Estimated by a model fitted to DFT

Fm-3m PtIn2(111) on Fm-3m Co2FeAl(110) was studied in ML-predicted r²SCAN+rVV10, where its ideal work of separation equals 2.2 J m-2.
B2 ThTe(110) deposited on cubic CsPbF3(110) was studied in ML-predicted r²SCAN+rVV10 (remark: this method failed a lab check: work of separation), where its ideal work of separation equals 1.16 J m-2.
trigonal CaMg2Sb2(0001) deposited on cubic AgBr(100) was studied in ML-predicted r²SCAN+rVV10, where its ideal work of separation equals 0.92 J m-2.
Within ML-predicted r²SCAN+rVV10, cubic Laves phase LuIr2(111) deposited on orthorhombic Ag3Sn(100) is found to have an ideal work of separation of 2.81 J m-2.
tetragonal Nb5Si3(101) deposited on hexagonal WC(11-20) was studied in ML-predicted r²SCAN+rVV10, where its ideal work of separation equals 5.13 J m-2.
Within ML-predicted r²SCAN+rVV10, Ti(0001) on SiO2(0001) (quartz structure) (remark: this method failed a lab check: a work of adhesion's change between two substrates) is found to have an ideal work of separation of 0.44 J m-2.
hexagonal Hf(10-10) deposited on Chevrel-phase Mo3Te4(10-11) was studied in ML-predicted r²SCAN+rVV10, where its ideal work of separation equals 2.33 J m-2.
Within ML-predicted r²SCAN+rVV10, F-43m BeTe(111)A on P63mc CdBr2(0001) [4H polytype] is found to have an ideal work of separation of 0.29 J m-2.
the Al(001)/Pb-terminated PbTiO3(100) (tetragonal perovskite structure) interface was studied in ML-predicted r²SCAN+rVV10 (remark: this method failed a lab check: a work of adhesion's change between two substrates), where its ideal work of separation equals 0.68 J m-2.
hexagonal close-packed Os(10-11) deposited on trigonal PtSe2(0001) was studied in ML-predicted r²SCAN+rVV10, where its ideal work of separation equals 2 J m-2.
face-centered cubic Ag(110) deposited on cubic SrTl(100) was studied in ML-predicted r²SCAN+rVV10, where its ideal work of separation equals 1.97 J m-2.
Within ML-predicted r²SCAN+rVV10, orthorhombic ScAlN2(010) [wurtzite (10-10)] deposited on trigonal GaPO4(10-12) is found to have an ideal work of separation of 2.32 J m-2.